Estimates, from a fitted model

For each compound: ML-estimated optical dielectric constant; ML-estimated thermal conductivity κ [W m⁻¹ K⁻¹]; ML-estimated band gap energy [eV]; ML-estimated bulk modulus K [GPa]
MgAl2Se4: 5.3 2.54 3.46 44
Zr2P4OsO16: 3.08 3.63 2.29 74
Rb3CdCu3Ag2Cl13: 3.35 0.55 1.82 19
Mg0.72Fe0.28O: 3.51 9.5 3.32 160
Lu2Ti2S7 [Fd-3m]: 9.8 0.92 0.74 80
Ni(MoS2)2: 16.0 3.20 0.44 100
Zr0.9Ga0.1Br2.87: 7.4 0.77 0.98 17
Bi0.68Y0.32VO4: 5.2 1.69 2.59 100